# A fitted model's guesses for real and hypothetical materials (not calculations)

When Cmcm YSi (010) deposited on Fm-3m Ir (110) is calculated with ML-r²SCAN+rVV10, the minimum distance across the interface d_min is 2.43 Å.
When ScMg3Cu4 in P4/mmm is calculated with ML-r²SCAN, the DOS(EF) is 0.415 per eV per atom.
We ran ML-r²SCAN+rVV10 on CaScAgTeSe2 in Cmcm and found that its cohesive energy Ec including the spin-orbit interaction is 4.25 eV/atom.
When Fe2Ru3S in Pm is calculated with ML-r²SCAN, the transport spin polarization is 15 %.